| Formula | Symmetry | System | Theory | Remark | Result |
|---|---|---|---|---|---|
| hexagonal Pd1 Sb1 Y1 | P63mc | - | ML-r2SCAN+rVV10 | - | shear modulus G 46.1 GPa |
| hexagonal MoS2(0001)/PbI2(0001) [4H polytype] heterojunction | - | - | ML-r2SCAN+rVV10 with HSE06 band edges | - | valence-band offset (film minus the substrate) 0.83 eV |
| SmCu4GeBi3O10 | Ia-3 | - | ML-DFT-HSE06 | 4f levels left out | estimated E_g 2.31 eV |
| Ag(100) deposited on BaSe3(001) | - | - | ML-r2SCAN+rVV10 | this method failed a lab check | ideal work of separation (W_sep) 1.04 J/m² |
| single-layer MoS2–Hf0.8Pr0.2O1.9 interface | - | - | ML-r2SCAN with hybrid band edges | a learned potential made the glass; this method failed a lab check; 4f levels left out | conduction-band offset ΔE_c (barrier for electrons) 2.82 eV |
| trigonal Cs1 O3 Sb1 Sr1 | P3 | (11-20) surface, from the bulk band edges | ML-DFT-r2SCAN | - | valence band maximum below the vacuum level 4.52 eV |
| hexagonal La11 Sr1 | P6/mmm | (10-11) surface | an ML model of the study of adsorption in HSE06+D4 (starting from r2SCAN's structures) | - | E_ads of H2O (HSE06+D4) -0.96 eV |
| a-Ga14Ge3Si20Te63 | - | - | ML-r2SCAN with HSE06's shift | a learned potential made the glass; this method failed a lab check | estimated Tauc gap 1.02 eV |
| tetragonal N2 Sn1 | I4122 | S substituting for N (SN) | ML-DD-RSH-CAM | further charges may be stable | donor level (0/+) above E_v 1.93 eV |
| SrS(100)/SrF2(110) heterojunction | - | - | ML-r2SCAN+rVV10 with HSE06 band edges | - | valence-band offset (film minus the substrate) 4.71 eV |
| trigonal Ga1 Na2 O4 Rh1 | P-3m1 | (01-11) surface, from the bulk band edges | ML-DFT-HSE06 | - | valence band maximum below the vacuum level 4.69 eV |
| LiBS2 | Pca21 | - | ML-DFT-r2SCAN | - | shear modulus G 41.3 GPa |
| cubic Pt1 Sb1 Ti6 | Pm-3 | - | ML-DFT-r2SCAN | - | compression modulus 143 GPa |
| In(001) deposited on ZrSi(001), fit 4 | - | - | ML-r2SCAN+rVV10 | this method failed a lab check | ideal work of separation (W_sep) 1.75 J/m² |
| PbTi on amorphous SiO2 | - | - | ML-DFT-r2SCAN | a learned potential made the glass | ideal work of separation with unrelaxed surfaces 0.14 J/m² |
| Ba6NiCu | P-31c | - | ML-DFT-r2SCAN | - | electrical resistivity at 300 K 97 μΩ cm |
| monoclinic Mo4 O16 Pb1 Sn3 | Pm | neutral O vacancy (VO), O-rich limit | ML-DFT-r2SCAN | - | formation enthalpy 4.21 eV |
| a-Si0.61Ba0.26B0.13OxNy (N/(N+O) = 0.45) | - | - | ML-r2SCAN+rVV10 | a learned potential made the glass | formation energy per atom -2.16 eV/atom |
| monoclinic Ba2 Bi2 O5 | P21/m | - | ML-r2SCAN+U | - | hole eff. mass 2.32 m_e |
| triclinic K2 O25 Zr12 | P1 | - | ML-DFT-HSE06 | - | static dielectric constant 18.2 |
| Mn2PS | P4/mmm | - | ML-DFT-r2SCAN | - | electrical resistivity at 300 K 37.4 μΩ cm |
| rhombohedral As1 Ba3 Li1 O6 | R-3c | - | ML-DFT-HSE06 | - | high-frequency dielectric constant 3.59 |
| orthorhombic In4 Ni1 Pd1 Sr2 | Amm2 | - | ML-DFT-r2SCAN | - | estimated E_g 0.00 eV |
| Mo with Ir in solid solution (500 K) | - | - | ML-DFT-r2SCAN | - | ΔG_seg at grain boundaries -1.30 eV |